Neural-network predictions

We ran ML-r2SCAN meta-GGA on the (111) surface of HoCu2Ga2 (Fddd) and found that its work function is 3.84 eV.
When the (112) face of Ba2ThF8 (#139) (from the bulk band edges) is calculated with ML-r2SCAN meta-GGA, the IP is 8.73 eV.
We ran ML-r2SCAN+rVV10 on the (1-10) face of ordered Cs0.875Na0.125CaIrCl6 (#1) and found that its surface energy σ is 0.28 J/m².
When a dilute Si impurity in fcc tin is calculated with ML-r2SCAN meta-GGA, the solution energy relative to the elemental solute is 1.03 eV.
We ran ML-r2SCAN+rVV10 on NbN(10-10) (P-6m2)/MoO2(100) (P4_2/mnm), coincidence cell 3 (remark: this method failed a lab check) and found that its work of separation per unit area is 1.50 J/m².
When melt-quenched amorphous Y0.91Mg0.05Zr0.04O1.495 is calculated with ML-r2SCAN+rVV10 (remark: a learned potential made the glass), the formation energy E_f is -3.74 eV per atom.
When CoNi5RuPt5 (#47) is calculated with ML-r2SCAN meta-GGA, the compression modulus is 235 GPa.
We ran an ML model of a dielectric-dependent hybrid + SOC on the β-Al0.25In0.25Ga1.5O3/β-Al1.25In0.5Ga0.25O3 heterojunction, coherently strained to (010)-oriented β-Al1.25Ga0.75O3 (remark: this method failed a lab check) and found that its ΔE_c (β-Al1.25In0.5Ga0.25O3 relative to β-Al0.25In0.25Ga1.5O3) is 0.38 eV.
When Zn2GaCr3Te8 (#166) is calculated with ML-r2SCAN+rVV10, the modulus of rigidity (G) is 27.6 GPa.
When Fe3Si on SiGe(001) is calculated with ML-r2SCAN meta-GGA, the interface energy is 2.19 J/m².
We ran ML-r2SCAN+rVV10 with HSE06 band edges on a film of Cu(111) on rhombohedral trifluoride-type AlF3(10−10) and found that its Schottky barrier height for electrons is 2.50 eV.
When Sb on Ge's site in Ru2Ge3 (Pbcn) is calculated with ML-HSE06 hybrid DFT (remark: further charges may be stable), the (+/0) CTL above the VBM is 0.85 eV.
When TlLuP2O7 (#14) is calculated with ML-r2SCAN meta-GGA, the compression modulus is 46.7 GPa.
We ran ML-r2SCAN meta-GGA on Au2Bi on Ge(001) and found that its interface energy is 0.42 J/m².
When V3Bi2Sb (#63) is calculated with ML-r2SCAN+rVV10, the modulus of rigidity (G) is 49 GPa.
We ran ML-r2SCAN meta-GGA on the (11-20) face of Ta2AlZn3 (#194) and found that its work function is 4.50 eV.
We ran ML-r2SCAN+rVV10 with HSE06 band edges on the CuRhO2(01-12) (R-3m)/BaS(100) (Fm-3m) interface and found that its ΔE_v (CuRhO2 relative to BaS) is 0.47 eV.
We ran ML-r2SCAN meta-GGA on the (11-20) face of Cu3In(BO3)2 (#148) and found that its IP is 4.74 eV.
We ran ML-HSE06 + SOC on the InP0.3125As0.6875/In0.4375Ga0.5625As0.5625P0.4375 heterojunction, coherently strained to (001)-oriented In0.375Al0.625As (remark: this method failed a lab check) and found that its ΔE_c (In0.4375Ga0.5625As0.5625P0.4375 relative to InAs0.6875P0.3125) is 0.29 eV.
We ran ML-r2SCAN meta-GGA on Sr2IrSi (#38) and found that its Drude plasma frequency is 3.53 eV.
When melt-quenched amorphous Si0.46Y0.3Sc0.24OxNy (N/(N+O) = 0.17) is calculated with ML-HSE06 hybrid DFT (remark: a learned potential made the glass), the estimated band gap including tail states is 4.60 eV.
We ran ML-r2SCAN on a learned potential's paths on O interstitial migration in CrSrO4 (#141) (path: the easiest) and found that its barrier height for migration is 0.69 eV.
We ran ML-r2SCAN+rVV10 with HSE06 band edges on v_Ca in CaSiAs2S6 (#51) (remark: further charges may be stable) and found that its (0/-) CTL above the VBM is 0.71 eV.
We ran an ML model of a learned potential on melt-quenched amorphous As14Ge41S45 and found that its ρ is 3.63 g/cc.